Surrogate-model predictions

ML-predicted r2SCAN+rVV10 gives Cmcm VB(010) on P6/mmm YGa2(10-11) a work of separation of 3.18 J/m².
ML-predicted r2SCAN+rVV10 predicts that cubic LaNi2(111) on top of trigonal TiS2(0001) (remark: this method failed a lab check: work of separation) has a work of separation of 1.69 J/m².
ML-predicted r2SCAN+rVV10 predicts that bcc V(100) on top of cubic YB12(110) has a work of separation of 6.19 J/m².
ML-predicted r2SCAN+rVV10 predicts that hcp Os(0001) on top of orthorhombic GeS(100) (remark: this method failed a lab check: work of separation) has a work of separation of 1.72 J/m².
ML-predicted r2SCAN+rVV10 predicts that Pd(001) on ZrC(110) (rock salt structure) (remark: this method has passed no lab check, and failed one on pairs that react) has a work of separation of 4.26 J/m².
ML-predicted r2SCAN+rVV10 predicts that trigonal Sc2C(10-10) on top of cubic TaN(100) has a work of separation of 2.74 J/m².
ML-predicted r2SCAN+rVV10 gives L21 Co2FeAl(111) on top of tetragonal CoPt(100) a work of separation of 4.04 J/m².
ML-predicted r2SCAN+rVV10 predicts that an Os(0001) coating on Y2SiO5(−111) (X2 oxyorthosilicate structure) (remark: this method failed a lab check: a work of adhesion's change between two substrates) has a work of separation of 1.3 J/m².
ML-predicted r2SCAN+rVV10 gives MAX-phase Ti2AlN(0001) on top of rhombohedral B6As(10-11) (remark: this method failed a lab check: work of separation) a work of separation of 4.3 J/m².
ML-predicted r2SCAN+rVV10 gives hexagonal Ru(10-11) on top of rhombohedral KLaO2(0001) (remark: this method failed a lab check: work of separation) a work of separation of 0.56 J/m².
ML-predicted r2SCAN+rVV10 predicts that NaCl-type NdTe(100) on top of cubic GaSb(110) (remark: this method failed a lab check: work of separation) has a work of separation of 0.84 J/m².
ML-predicted r2SCAN+rVV10 predicts that cubic SrMg(110) on top of tetragonal V3B2(201) has a work of separation of 2.38 J/m².
ML-predicted r2SCAN+rVV10 predicts that tetragonal PdHg(101) on top of D03 Fe3Al(100) has a work of separation of 2.65 J/m².
ML-predicted r2SCAN+rVV10 predicts that tetragonal CoPt(001) on top of hexagonal LiPd(10-11) has a work of separation of 3.38 J/m².
ML-predicted r2SCAN+rVV10 predicts that cubic ScPdSb(100) on top of cubic HfPdSn(100) has a work of separation of 2.74 J/m².
ML-predicted r2SCAN+rVV10 predicts that CsCl-type NdZn(111) on top of cubic NbC(100) has a work of separation of 2.09 J/m².